ML estimates for known or invented materials

Calculations on Ca1 Ni1 O6 Pb2 Sr2 (021) in C2/m with ML-r2SCAN meta-GGA yield an ionization potential (IP) of 3.89 eV.

Calculations on InSe monolayer in contact with Cu(110) with ML-r2SCAN+rVV10 with HSE06 band edges (remark: this method failed a lab check) yield a barrier height ΦBn of 0.18 eV.

Calculations on PdSe2 monolayer in contact with CuZn(110) with ML-r2SCAN+rVV10 yield an unrelaxed work of adhesion of 1.86 J m⁻².

Calculations on CoRh on amorphous HfO2 with ML-r2SCAN meta-GGA (remark: a learned potential made the glass; this method failed a lab check) yield a metal gate effective work function of 4.63 eV.